1. zinc manganite (space group P2_1/c, No. 14), at 300 kelvin: ML-r²SCAN+U isotopically pure lattice thermal conductivity 6.0 W/(m K)
2. AlGa3PO9 (space group C2/m, No. 12), at 300 kelvin: ML-r²SCAN isotopically pure lattice thermal conductivity 9.5 W/(m K)
3. Li3Be3As2P (space group P4/nmm, No. 129), temperature: 300: ML-r²SCAN+rVV10 mean κ_lat at room temperature with no phonon–isotope scattering (r2SCAN phonon BTE) 6.7 W/(m K)
4. chromium trioxide (space group P6_3/m, No. 176), at 300 kelvin: ML-r²SCAN isotopically pure lattice thermal conductivity 2.36 W/(m K)
5. MgIn4SiP6 (space group P2_1, No. 4): ML-r²SCAN mean κ_lat at room temperature with no phonon–isotope scattering (r2SCAN phonon BTE) 19.4 W/(m K)
6. dibismuth trimolybdenum dodecaoxide (space group P-4, No. 81): ML-r²SCAN mean κ_lat at room temperature with no phonon–isotope scattering (r2SCAN phonon BTE) 0.99 W/(m K)
7. LiZn2(BiO3)Br2 (space group R32, No. 155): ML-r²SCAN mean κ_lat at room temperature with no phonon–isotope scattering (r2SCAN phonon BTE) 1.77 W/(m K)
8. Ba3Hg6Te4Se2S3 (space group P3m1, No. 156): ML-r²SCAN+rVV10 mean κ_lat at room temperature with no phonon–isotope scattering (r2SCAN phonon BTE) 0.41 W/(m K)
9. AgMgCl3 (space group R-3, No. 148), at 300 kelvin: ML-r²SCAN isotopically pure lattice thermal conductivity 0.94 W/(m K)
10. Zn8Si3As12Pb (space group Pma2, No. 28), at 300 kelvin: ML-r²SCAN isotopically pure lattice thermal conductivity 6.9 W/(m K)
11. TlScHfSe4 (space group P3121): ML-r²SCAN mean κ_lat at room temperature with no phonon–isotope scattering (r2SCAN phonon BTE) 0.84 W/(m K)
12. MgHf(BS3)2 (space group R-3), at 300 K: ML-r²SCAN+U isotopically pure lattice thermal conductivity 5.1 W/(m K)
13. ordered Sr3Sb0.5AsP0.5 (space group P2_1/c, No. 14), at 300 kelvin: ML-r²SCAN+rVV10 isotopically pure lattice thermal conductivity 1.00 W/(m K)
14. pyrochlore Pr2Hf2O7, at 300 kelvin: ML-r²SCAN isotopically pure lattice thermal conductivity 2.18 W/(m K)
15. ordered ZnSiP0.5As1.5 (space group C2, No. 5): ML-r²SCAN mean κ_lat at room temperature with no phonon–isotope scattering (r2SCAN phonon BTE) 21.7 W/(m K)
16. Zn3Al2S6 (space group R3, No. 146): ML-r²SCAN mean κ_lat at room temperature with no phonon–isotope scattering (r2SCAN phonon BTE) 10.4 W/(m K)